# Predictions of a model fitted to DFT for known or invented materials (not first-principles results)

ML-HSE06+SOC run on In0.875Ga0.125As0.4375P0.5625/In0.625Al0.375As heterojunction, strained to In0.0625Al0.9375As (001) (remark: this method failed a lab check) finished: valence-band offset (In0.875Ga0.125As0.4375P0.5625 minus In0.625Al0.375As) = 0.0 eV